Estimates for ideal, clean interfaces

Q: What does ML-predicted r²SCAN+rVV10 give for CoSi<sub>2</sub>(111) deposited on NaScO<sub>2</sub>(10-14) (remark: this method failed a lab check: work of separation)?
A: The work of separation W<sub>sep</sub> is 1 J/m^2.

Task: estimate the ML-predicted r²SCAN+rVV10 result for Cmcm NbB(010) on Fm-3m HoTe(100).
Answer: work of separation W<sub>sep</sub> 2.3 J/m^2

Q: What does ML-predicted r²SCAN+rVV10 give for LiPd(0001) deposited on SbI<sub>3</sub>(0001) (remark: this method failed a lab check: work of separation)?
A: The work of separation W<sub>sep</sub> is 1.6 J/m^2.

Q: What does ML-predicted r²SCAN+rVV10 give for SrMg<sub>2</sub>As<sub>2</sub>(10-11) deposited on monoclinic HfO<sub>2</sub>(10-1)?
A: The work of separation W<sub>sep</sub> is 1.3 J/m^2.

Q: What does ML-predicted r²SCAN+rVV10 give for CaAg(010) deposited on SiTe<sub>2</sub>(01-11)?
A: The work of separation W<sub>sep</sub> is 1.5 J/m^2.

Task: estimate the ML-predicted r²SCAN+rVV10 result for Hf(10-10) deposited on AlB2-type YSi<sub>2</sub>(11-20).
Answer: work of separation W<sub>sep</sub> 2.9 J/m^2

Q: What does ML-predicted r²SCAN+rVV10 give for PtCoO<sub>2</sub>(11-20) deposited on CdTe(100) (remark: this method failed a lab check: work of separation)?
A: The work of separation W<sub>sep</sub> is 1.2 J/m^2.

Task: estimate the ML-predicted r²SCAN+rVV10 result for NiGe(101) deposited on Bi<sub>4</sub>O<sub>7</sub>(010) (remark: this method failed a lab check: work of separation).
Answer: work of separation W<sub>sep</sub> 1 J/m^2